Rough figures, taken from calculations and perturbed at random

- HfO2 in Pca2_1, complex of Hf-site Al and Hf-site Zr (Al(Hf)–Zr(Hf)): approximate HSE06 association energy (isolated defects minus complex) for Al(Hf)^{0} + Zr(Hf)^{0} ⇌ (Al(Hf)–Zr(Hf))^{0} 0.21 eV